# Approximate values from a learned model for materials that may not exist (not first-principles results)

## WSc$_{14}$O$_{24}$ (space group #1)
ML-DFT (r2SCAN) results
mean electron effective mass: 14.1 m_e

## VMn3Th3BaN12 (space group Pm-3m), neutral N vacancy, in the nitrogen-rich limit
ML-DFT-LDA results
formation energy: -0.36 eV

## CoCu$_4$Ge (space group #11), (001)-oriented surface
ML-DFT (r2SCAN) results
work function: 4.62 eV

## BaTl$_4$Te$_3$O$_{15}$ (space group #19)
ML-GW (G0W0@r2SCAN) results
estimated band gap: 2.62 eV

## amorphous Ge22Sn17Te61
ML-r2SCAN+rVV10 results
remark: a learned potential made the glass
density: 5.72 g/cm³

## KNb0.75Sb0.25O3/La0.5Bi0.5Al0.25Sc0.75O3 on SrTiO3(001)
an ML model of a dielectric-dependent hybrid with spin–orbit coupling results
remark: this method failed a lab check
electron barrier from the first layer into the second: 1.60 eV

## RbNdS$_2$ (10$\bar{1}$1) on top of Al$_5$C$_3$N (0001)
ML-r2SCAN+rVV10 with HSE06 band edges results
remark: 4f levels left out
valence offset (film less substrate): -1.24 eV

## As$_9$Ge$_8$Te$_{83}$ glass
ML-r2SCAN+D3 results
remark: a learned potential made the glass
formation energy: 0.11 eV/atom

## S$_{74}$Si$_{26}$ glass
ML-r2SCAN+D3 results
remark: a learned potential made the glass
formation energy: -0.51 eV/atom

## Mg$_7$Mn$_5$O$_{12}$ (space group #156), (20$\bar{2}$1)-oriented surface
ML-RPBE results
adsorption energy of N by RPBE: 1.35 eV

## HfV$_2$Ge$_6$ (space group #191)
ML-DFT (r2SCAN) results
remark: without LO-TO splitting
highest zone-center phonon frequency: 296 cm-1

## stack with a mixed oxide of lanthanum (75%) and terbium (25%) between amorphous SiO$_2$ and amorphous HfO$_2$
ML-DFT (r2SCAN) results
remark: a learned potential made the glass; this method failed a lab check; the HfO2 is largely crystalline
threshold shift: -0.594 V